Machine-learning estimates for known or invented materials (not calculations)

chalcopyrite MgSnSb2, carbon dopant on an antimony site (C(Sb)), at the defect's most favorable μ limit by ML-r²SCAN+rVV10 with HSE06 band edges (remark: further charges may be stable) => formation energy with Fermi level at valence band top (charge -1) 3.25 eV
CsBaIn5As4P2 in Cm by ML-r²SCAN + spin-orbit coupling => conduction spin splitting 0.1 meV
Pd2TaSn in P4/mmm by ML-r2SCAN => daylight through a 10 nm film 29.2 %
ZrTaTi3Mn2Ag6 in R-3m by ML-r2SCAN => colour CIELAB (L*) 79.7
Tb3Sc6In2GaSe2S4 in P3 by ML-HSE06 (remark: 4f levels left out) => estimated band gap with spin-orbit coupling 0.00 eV
Sc3Mg3Ca2Au in P-62m by ML-r2SCAN => estimated band gap with spin-orbit coupling 0.00 eV
MgSnO3 in Pnma, O vacancy, in the growth that favours it most by ML-r²SCAN with HSE06 band edges (remark: further charges may be stable) => formation energy with Fermi level at valence band top (charge +2) -4.04 eV
Ba4PdO6 in R-3c by ML-r²SCAN shifted to the HSE06 gap => onset of direct absorption at 1 per μm 3.22 eV
SrMnAgP in P4/nmm by ML-r2SCAN => absorption of a small sphere in water (400 to 700 nm) 21.0 μm²/μm³
C2H13B11KNO in C2/m by ML-r²SCAN+rVV10 => estimated gap slope with log volume 0.55 eV
InF3 in Pm-3m by ML-GW (G0W0@r²SCAN) => estimated band gap with spin-orbit coupling 7.92 eV
Ba2(C2O4)(O2) in C2/m by ML-r²SCAN+U shifted to the HSE06 gap => refractive index at 589 nm (along c) 1.63
SnSe(100) [Pnma]/tetragonal ZrO2(001) stack, fit 2 by ML-r²SCAN+rVV10 => interface dipole -0.18 eV
Mg4CdS5 in I-4m2, Li on Mg's site by ML-HSE06 (remark: further charges may be stable) => transition level below conduction band (+1/0) 3.22 eV
fcc Al(110)/hexagonal NbAu2(10-10) stack by ML-r²SCAN+rVV10 => contact potential -0.12 eV
LaNbO4 in C2/c by ML-r2SCAN => zero point energy 63.2 meV/atom